Estimates, from a fitted model

Columns: ML-estimated electron work function [electronvolts]; ML-estimated bulk modulus [GPa]; ML-estimated heat of formation [eV/atom]; ML-estimated melting point [K]; ML-estimated thermal conductivity [W/(cm K)]
BaCu0.85Pd0.15SeF: 4.7 59 -2.22 1400 0.013
SrZr6: 3.1 68 -0.01 1600 0.12
RhSi2: 4.8 180 -0.50 1600 0.42
TlCuP0.8Rh0.2Se3: 5.2 32 -0.31 830 0.0051
orthorhombic AgTe3H6N4Cl (space group Pnma, No. 62): 4.9 21 -0.02 520 0.008
In4Fe3SeS8: 4.8 55 -0.68 1300 0.018
Te4AsRh5: 4.9 110 -0.36 1400 0.12
Rb4LiSbTe2Se2: 3.5 16 -1.04 880 0.0045
Cu2In3SiTe5: 4.7 35 -0.26 890 0.011
orthorhombic BaAl5 (space group Imma, No. 74): 3.2 56 -0.23 1200 0.24
AlBi3Se6: 5.4 41 -0.49 1000 0.0048
ZrSe1.15S0.85: 5.3 37 -1.62 1600 0.062
CuBiO2: 5.2 80 -1.00 1300 0.021
Ba3Sr3Ni2Ge4: 2.2 37 -0.59 1200 0.008
NiBi2O4: 5.2 66 -1.27 1300 0.020
EuCu: 2.9 31 -0.17 900 0.19